an ML model of a dielectric-dependent hybrid with spin–orbit coupling gives the SrZrO3/LaAl0.5In0.5O3 heterojunction (substrate: PbSnO3(001)) (remark: this method failed a lab check) an electron barrier from the first layer into the second of 0.6 eV.

ML-r²SCAN+rVV10 predicts that glassy (Al2O3)0.786(BaO)0.214 (remark: a learned potential made the glass) has a Young's modulus of 119 GPa.

ML-HSE gives amorphous Sb22Te16Ge20Se42 (remark: a learned potential made the glass) a predicted gap without tail states of 1.7 eV.

ML-r²SCAN+rVV10 with HSE06 band edges predicts that the As(S) defect in gallium(II) sulfide (GaS) (space group R-3m) (remark: further charges may be stable) has a transition level above valence band (0/-1) of 0.4 eV.

ML-r²SCAN+rVV10 gives La2NiS (space group Cmcm) a formation energy of -1.3 eV/atom.

ML-r²SCAN predicts that a (11-20)-oriented ErAgTe2 surface (space group P3m1) has a surface energy of 0.4 J/m2.

ML-DD-RSH-CAM gives Zr on Sc's site in SrSc2S4 (space group Pnma) (remark: further charges may be stable) a transition level above valence band (+1/0) of 2.4 eV.

ML-r²SCAN gives crystalline TlNbN2 on amorphous HfO2 (remark: a learned potential made the glass; this method failed a lab check) an effective work function of 4.1 eV.

ML-r²SCAN+rVV10 predicts that ErTeI (space group P-1) has a hole mass of 0.6 m_e.

ML-r²SCAN+rVV10 with HSE06 band edges predicts that the Bi(S) defect in La3MoS6 (space group P2_1/m) (remark: further charges may be stable) has a transition level above valence band (+1/0) of 0.6 eV.

ML-r²SCAN+rVV10 predicts that a Nb (100) contact to 1L-h-BN has a unrelaxed work of separation of 1.1 J/m².

ML-r²SCAN+rVV10 predicts that a (0 1 0)-oriented HgSr4Te5 surface (space group Pmmn) (from the bulk band edges) has an ionization energy of 4.7 eV.

ML-r²SCAN gives Ba2Sr3Y5In5O20 (space group P2_1/c) (remark: without LO-TO splitting) a highest zone-center phonon frequency of 685 cm-1.

ML-r²SCAN+rVV10 with HSE06 band edges gives hexagonal Na3Sb (10-11)/tetragonal BaAu2O4 (112) a valence offset (film less substrate) of 1.5 eV.

ML-r²SCAN+rVV10 gives glassy (WO3)0.51(PbO)0.49 (remark: a learned potential made the glass) a formation energy of -2.1 eV/atom.

ML-r²SCAN+rVV10 predicts that a (10-10)-oriented NaPaP2 surface (space group P6_3/mmc) has an ionization energy of 4.3 eV.